Estimated by a model fitted to DFT

surrogate HSE06 run on α-Al2O3 (space group R-3c), Li_Al substitutional defect directly beside the Li_Al substitutional defect finished: binding energy (positive if they attract) (Li_Al(-2) + Li_Al(-2) → Li_Al–Li_Al(-4)) = -1.89 eV
surrogate HSE06 run on α-Ge, complex of a Sn_Ge substitution and interstitial F finished: binding energy (positive if they attract) (Sn_Ge(0) + F_i(-1) → Sn_Ge–F_i(-1)) = -0.01 eV
ML-HSE06 run on zinc-blende GaAs, V_As-Li_i pair finished: binding energy with the Fermi level at mid-gap = 0.56 eV
ML-predicted HSE06 run on CuAu-I ordered InGaAs2, Ni interstitial in the first coordination shell of substitutional Mg on the In site, an ordered alloy finished: energy lowering upon pairing, Mg_In(-1) + Ni_i(+1) → Mg_In–Ni_i(0) = 0.51 eV